Properties predicted by machine learning (not first-principles results).

monoclinic Ba3Br9GeTl [P2_1] | ML-HSE06 hybrid DFT | estimated band gap: 3.86 eV
Sr2Al2ZnSb2P2 [P2221], (110) surface, from the bulk band edges | ML-HSE06 hybrid DFT | ionization energy: 4.11 eV
tetragonal GeLi6SbSe2 [I4/mmm] | ML-r2SCAN meta-GGA | shear modulus: 24.5 GPa
orthorhombic VZn5Zr6 [Cmmm], neutral vanadium vacancy defect, V-rich | ML-r2SCAN meta-GGA | defect formation energy: 1.43 eV
c-BN(001)/Er3Si5 interface | ML-r2SCAN with HSE06 band edges (remark: this method failed a lab check; 4f levels left out) | electron barrier: 3.35 eV
hexagonal In3Ir2Y3 [P-62m] | ML-r2SCAN meta-GGA | energy of formation: -0.77 eV/atom
BaNiF6 [R-3m] | ML-r2SCAN+rVV10 | estimated band gap: 2.23 eV
tetragonal GaGe2Pd7 [I4/mmm] | ML-r2SCAN meta-GGA | plasma frequency: 4.67 eV